Crystal, Symmetry, System, Functional, Remark, Result
Cr3CoAs4, Pm, (101) surface, ML-r²SCAN, -, work function 4.84 eV
Tl2CoBr4, C2/m, -, ML-r²SCAN+rVV10, -, electron effective mass 10.5 electron masses
CuAgY2O4, "R-3m, rhombohedral", -, ML-r²SCAN+U, -, mean linear thermal expansion at 300 K 3.3 ppm/K
SnCdF6, "R-3, rhombohedral", sulfur atom occupying a fluorine lattice site, ML-r²SCAN with HSE06 band edges, further charges may be stable, transition level above valence band (0/-1) 4.97 eV
CuRbGe6As6, "Pnma, orthorhombic", oxygen atom occupying an arsenic lattice site, ML-HSE06, further charges may be stable, transition level above valence band (+1/0) 0.57 eV
V2Ta3(107) slab, "I4/mmm, tetragonal", -, ML-r²SCAN, -, work function 4.49 eV
Mo2AsP3, "Cm, monoclinic", -, ML-r²SCAN, -, plasma frequency 2.24 eV
Ti2GeO2, Cmcm, (001) surface, ML-RPBE, -, adsorption energy of CO by RPBE -0.49 eV